Predictions of a model fitted to DFT

We ran ML-hybrid DFT (HSE06) on C2H8AgAuF6N2 (Pnma, no. 62) and found that its estimated band gap is 3.5 eV.